These calculated values have been blurred a little, so none is exact.

The value we adopt for the approximate HSE06 hybrid DFT pairing energy (neutral defects, energy cost of separating the pair) of the bismuth-silicon pair (Bi_Si–Si_i) in diamond cubic silicon is 0.39 eV.
We consider the carbon-silicon pair (C_N–Si_N) in β-silicon nitride (remark: the host may rearrange around C_N–Si_N(+4); C_N–Si_N(+4) may not be converged; the host may rearrange around C_N–Si_N(+2)), for which the approximate PBE0 (2+/4+) transition level above the valence band is about 0.26 eV.
Approximate r2SCAN meta-GGA predicts the energy change on moving the impurity from the interior of In0.5Ga0.5P to the interior of In0.5Al0.5P for nitrogen occupying the phosphorus site at the boundary between the In0.5Al0.5P layer and the underlying In0.5Ga0.5P(001) (1.55×10¹⁴ cm⁻²) to be about -0.64 eV.
For the interface of Ga0.5In0.5P with GaAs, pseudomorphic on GaAs(110), approximate HSE06 with spin–orbit coupling gives the valence band lineup (In0.5Ga0.5P measured from GaAs) as -0.3 eV.
In approximate HSE06 hybrid DFT, the pairing energy (neutral defects, energy cost of separating the pair) associated with the nitrogen-nitrogen pair (N_O–N_O) in hafnon (hafnium silicate) is 0.88 eV.
Within the approximate HSE06 hybrid DFT approximation, the energy at the top of the highest solute-atom jump for diffusion of the S_Si-V_Si complex in diamond-cubic silicon (Fd-3m, net charge 0) (remark: By r2SCAN's final energies the form with 2 unpaired electrons is 0.03 eV lower, but its own barrier failed a test; By HSE06's final energies the form with 2 unpaired electrons is 0.12 eV lower, but its own barrier failed a test) takes the value about 1.03 eV.
If you need the pairing energy (neutral defects, energy cost of separating the pair) for F on O's site next to N on O's site in alpha-SnO (P4/nmm), approximate HSE06 hybrid DFT gives about 0.75 eV.
Property: energy of an interstitial in bulk Ge relative to the main interface site; system: O as an interstitial at the interface of Ge on Si0.25Ge0.75(001) (1.59×10¹⁴ per cm²) (remark: the alloy is an ordered stand-in); approximate HSE06 hybrid DFT value: about 1.76 eV.
